The numbers that follow are not calculations or measurements: all are machine-learned estimates of what the specified method would give. Some random noise has been added.

Here the work of separation for the Pt(111)/Ta3N5(110) (pseudobrookite structure) junction incorporating 2/3 ML of N (remark: this method failed its lab check) is given by ML-r2SCAN+rVV10 as 0.8 J/m².
ML-r2SCAN+rVV10 | an overlayer of Zn(0001) on C49-type TiSi2(001) with H impurities at 1.3e15 cm⁻² at the buried interface (remark: this method has passed no lab check, and failed one on pairs that react) | relaxed interfacial work of separation | 0.54 J/m²
This section concerns Zn(0001) bonded to β-NaFeO2-type LiGaO2(100) with a sheet density of 6.3e14 N atoms per cm² in between (remark: not checked against measurements), whose relaxed separation work in ML-r2SCAN is 0.77 J/m².
Density functional theory with ML-r2SCAN+rVV10 puts the work of separation (relaxed separated slabs minus the joined interface, per unit area, with the impurity on its preferred side) for a layer of Ag(001) on a substrate of Ti2N(101) (anti-rutile structure) with Cl at 0.20 monolayer coverage sandwiched between them (remark: this method has passed no lab check, and failed one on pairs that react) at 1.18 J/m2.
